To the reader: each result here is what a machine-learned model estimates the named functional would give, not a calculation or measurement. Some random noise has been added.

Property: interfacial dopant segregation energy; system: one O atom in an interstitial position at the junction of a-TaYO4 and Si(100) (remark: an idealized interface; a learned potential made the glass); ML-r²SCAN value: about -0.9 eV.
Note on In on a host lattice site at the plane of contact between Sn and Si(100) (remark: an idealized interface): interface segregation energy (lowest-energy interface site minus semiconductor bulk site) with ML-r²SCAN is -0.7 eV.
The ML-r²SCAN number for the solute segregation energy (energy with the dopant at its preferred interface site less that with it in the semiconductor) of an interface between WC and Si(111) containing a substitutional Te atom (remark: an idealized interface) is -1.85 eV.
System: the WGe2/Si(111) heterointerface hosting a substitutional C atom (remark: an idealized interface); functional: ML-r²SCAN; dopant segregation energy: -0.1 eV.
Within the ML-r²SCAN approximation, the dopant segregation energy (best interface site relative to the semiconductor interior, negative if the interface is preferred) for the N_Si substitutional defect located at the Si(111)/BaGe boundary (remark: an idealized interface) takes the value -2.7 eV.
The predicted segregation energy per atom (most stable interface position minus a position inside the semiconductor) for Bi on a host lattice site sitting between the Sc3In film and the Si(110) surface (remark: an idealized interface), using ML-r²SCAN, is -0.9 eV.
We consider the Al-on-Si substitution sitting between the WP2 film and the Si(111) surface (remark: an idealized interface), for which the ML-r²SCAN segregation energy per dopant atom is -1.66 eV.
Going by ML-r²SCAN, the interfacial segregation energy (energy at the preferred interface site, taking the semiconductor interior as zero) for a single Se atom replacing Si at the plane of contact between a-Tb2O3 and Si(100) (remark: an idealized interface; a learned potential made the glass) should be -2.0 eV.
ML-r²SCAN | one F atom in an interstitial position at an interface site in the Cd/SiGe(110) stack (remark: an idealized interface) | segregation energy per atom (most stable interface position minus a position inside the semiconductor) | -1.4 eV
The ML-r²SCAN value of the segregation energy (energy change on moving the dopant from inside the semiconductor to its most stable interface site) for an interface between Hf3Si2 (U3Si2 type) and Ge(111) containing the Ti interstitial (remark: an idealized interface) is -2.9 eV.
If you need the segregation energy (energy change on moving the dopant from inside the semiconductor to its most stable interface site) for a single N interstitial at an interface site in the Pt3Pb (relaxed from COD 1523554)/Si(100) stack (remark: an idealized interface), ML-r²SCAN gives about -2.2 eV.
In the ML-r²SCAN description of the Hf2Ga3/Ge(111) interface with B at an interstitial site (remark: an idealized interface), the minimum segregation energy (interface minus semiconductor interior, at the most favourable site) is -3.21 eV.
The short answer is that the ML-r²SCAN bulk-to-interface transfer energy (dopant energy at the best interface site minus that in the semiconductor) for the HfGe/SiGe(100) heterointerface hosting one Pd atom in an interstitial position (remark: an idealized interface) is -1.94 eV.
In the case of an interface between LaS and Ge(100) containing a single vanadium interstitial (remark: an idealized interface), the interface segregation energy from ML-r²SCAN is -0.93 eV.
[ML-r²SCAN] The interface segregation energy for a single B atom replacing Si at the plane of contact between a-Zr0.7La0.3O1.85 and Si(100) (remark: an idealized interface; a learned potential made the glass) is -0.26 eV.
Question: For a single Co interstitial at the junction of Pt2Ge and Ge(100) (remark: an idealized interface), what is the segregation energy in ML-r²SCAN? Answer: about -1.74 eV.
Going by ML-r²SCAN, the bulk-to-interface segregation energy for the Nb interstitial at an interface site in the YCu5/Si(110) stack (remark: an idealized interface) should be -1.7 eV.
